Approximate values from a learned model for real and hypothetical materials (not calculations):

Calculations on Bi in Cu at 450 K with ML-r²SCAN yield a grain boundary segregation free energy of -1.0 eV.

With ML-r²SCAN, we obtain for As in Ru at 500 K a grain boundary segregation free energy of -1.0 eV.

With ML-r²SCAN, we obtain for Mg in the Cu matrix (T = 400 K) a grain boundary segregation free energy of -0.5 eV.

Calculations on V in the Ru matrix (T = 500 K) with ML-r²SCAN yield a grain boundary segregation free energy of -0.2 eV.